## o-Zr₃N₄(101) deposited on cubic KBr(100), coincidence cell 2
ML-r2SCAN+rVV10 with HSE06 band edges results
ΔEv (Zr₃N₄ relative to KBr): 2.53 eV

## monoclinic AsHS₂ in Cc
ML-r2SCAN and r2SCAN+rVV10 results
static k value: 6.8

## tetragonal Ni₉Al₂As(001) surface in P4/mmm
ML-RPBE results
adsorption energy of CO calculated with the RPBE functional: -1.77 eV

## Ta2Rh2In in I4/mmm, (001) surface
ML-r²SCAN results
work function φ: 3.83 eV

## ScIn₃ on BP(001)
ML-r²SCAN results
interfacial energy γ: 0.78 J/m²

## monoclinic Sr₂Pd₃In₂ in C2/m
ML-r²SCAN results
heat of formation: -0.65 eV per atom

## hexagonal Zr₅Si₃(0001)/rhombohedral InF₃(0001) stack
ML-r2SCAN+rVV10 with HSE06 band edges results
remark: this method failed a lab check
ΦBn: 0.09 eV

## hexagonal platinum in P6₃/mmc, dilute Sn impurity
ML-r²SCAN results
solution energy E_sol (elemental solute reference): -1.33 eV

## amorphous silicon magnesium aluminum oxide (Si₀.₄₄Mg₀.₃₇Al₀.₁₉O₁.₅₃₅)
ML-r²SCAN results
remark: a learned potential made the glass
formation energy per atom (ΔEf): -2.96 eV per atom

## monoclinic lutetium hafnate in C2/m
ML-r²SCAN results
static k value: 10.3

## stack with a mixed oxide of boron (50%) and strontium (50%) between amorphous SiO₂ and amorphous HfO₂
ML-r²SCAN results
remark: a learned potential made the glass; this method failed a lab check; the HfO2 is largely crystalline
threshold voltage shift: -0.783 V

## trigonal elemental selenium in P3₁21, substitutional nitrogen
ML-HSE06 results
remark: further charges may be stable
charge-state transition level (+1/0) referenced to the VBM: 0.14 eV

## MgCdSi2P4 in I-4, Zr on Cd's site
ML-HSE06 results
remark: further charges may be stable
charge-state transition level (+1/0) referenced to the VBM: 1.61 eV

## amorphous silicon hafnium niobium gallium oxide (Si₀.₆₉Hf₀.₁₅Nb₀.₁Ga₀.₀₆O₂.₀₂)
ML-r2SCAN+rVV10 results
remark: a learned potential made the glass
formation energy per atom (E_form): -3.00 eV per atom

## monoclinic C₇H₇IN₂O(100) surface in C2/c
ML-r2SCAN+rVV10 results
surface energy γ: 0.12 J/m²

## trigonal Te(101̄0) deposited on rhombohedral AlF₃(101̄4)
ML-r2SCAN+rVV10 with HSE06 band edges results
ΔEv (Te relative to AlF₃): 7.04 eV

## tetragonal SnGe₃Au₂C₆ in P4/nmm
ML-HSE06 results
estimated bandgap: 0.00 eV

## tetragonal ScRuGe in I4/m
ML-r²SCAN results
heat of formation: -0.77 eV per atom

## orthorhombic BaV₂O₅(001) surface in Pmmn, from the bulk band edges
ML-r2SCAN+U results
IP: 4.06 eV

## monoclinic MgZnNiPtS₄ in Pc, zinc vacancy defect, in the growth regime where the defect forms most readily
ML-r2SCAN with HSE06 band edges results
remark: further charges may be stable
formation energy for EF in the middle of the band gap: 1.05 eV

## rhombohedral Cs₆SrBr₈ in R3̄
ML-r2SCAN+rVV10 results
hole effective mass mh*: 11.3 m_0

## rhombohedral Sn₃PtW₅C₈ in R3̄, neutral tin vacancy defect, μ_Sn at the Sn-rich limit
ML-r²SCAN results
formation energy: 0.87 eV

## a-Te-P-Ge (14 at.% P and 9 at.% Ge, balance Te)
ML-r2SCAN with HSE06's shift results
remark: a learned potential made the glass; this method failed a lab check
estimated Tauc optical gap: 0.55 eV

## amorphous Sb9Se78S13
ML-r2SCAN+rVV10 results
remark: a learned potential made the glass
elastic modulus (E): 12.6 GPa

## a-SiC₁₂.₄₂₉N₀.₈₅₇ (ρ = 3.176 g/cm³)
ML-r2SCAN+rVV10 results
remark: a learned potential made the glass
formation energy per atom (E_form): 0.53 eV per atom

## Ca2BiF in P21/c, O on Bi's site
ML-HSE06 results
remark: further charges may be stable
charge-state transition level (+1/0) referenced to the VBM: 1.06 eV

## nickel containing dissolved thallium at 750 kelvin
ML-r²SCAN results
ΔG_seg at grain boundaries: -0.97 eV

## triclinic H₂₁C₁₃N₂O₃ in P1̄
ML-r2SCAN+rVV10 results
hole effective mass mh*: 12.1 m_0

## monoclinic MgIn₂Sn₆ in C2/m
ML-revTPSS results
estimated bandgap: 0.00 eV

## tetragonal CoIrGa₂ in P4/mmm
ML-r²SCAN results
estimated bandgap: 0.00 eV

## cubic GdIr₃ in Pm3̄m
ML-r²SCAN results
bulk elastic modulus: 230 GPa

## monoclinic Hf₆C₅(021) surface in C2/m
ML-GGA-PBEsol results
surface energy γ: 2.46 J/m²